# Approximate values from a learned model for real and hypothetical materials (not calculations)

When a neutral O vacancy in Ba3W2O9 [C2/c] (O-rich) is calculated with ML-hybrid DFT (HSE06), the formation energy E_f is 5.08 eV.
We ran ML-DFT (r2SCAN) on a neutral P vacancy in CrP4 [Immm] (P-rich) and found that its formation energy E_f is 1.78 eV.
When the neutral Ce vacancy (V_Ce) in Ce2Au2Ga [P4/mbm] (cerium-rich environment) is calculated with ML-DFT (r2SCAN), the formation energy E_f is 2.83 eV.
When the neutral Zn vacancy (Vac_Zn) in Zn2VAl [P-3m1] (zinc-rich environment) is calculated with ML-DFT (r2SCAN), the formation energy E_f is 0.90 eV.
We ran ML-DFT (r2SCAN) on the neutral Pd vacancy (V_Pd) in Pd5Ga3 [Pbcm] (palladium-rich environment) and found that its formation energy E_f is 1.14 eV.
When the neutral Cu vacancy (V_Cu) in ScZr2Cu [I4/mmm] (copper-rich environment) is calculated with ML-DFT (r2SCAN), the formation energy E_f is 1.26 eV.
We ran ML-DFT (r2SCAN) on the neutral Pd vacancy (V_Pd) in RhPdGaAl [P4mm] (palladium-rich environment) and found that its formation energy E_f is 0.98 eV.
When the neutral Mn vacancy (V_Mn) in Mn3CrIn4F16 [P-1] (manganese-rich environment) is calculated with ML-r2SCAN+U, the formation energy E_f is 2.94 eV.
We ran ML-r2SCAN+rVV10 on a neutral Sr vacancy in SrCdSiSe4 [Ama2] (Sr-rich) and found that its formation energy E_f is 7.16 eV.
When the neutral S vacancy (V_S) in CsDyS2 [P6_3/mmc] (sulfur-rich environment) is calculated with ML-DFT (r2SCAN), the formation energy E_f is 5.08 eV.
We ran ML-DFT (r2SCAN) on the neutral Ta vacancy (V_Ta) in KScZrTaN4 [R3m] (tantalum-rich environment) and found that its formation energy E_f is 3.30 eV.
We ran ML-DFT (r2SCAN) on the neutral N vacancy (V_N) in Be3ScN3 [Ccce] (nitrogen-rich environment) and found that its formation energy E_f is 4.25 eV.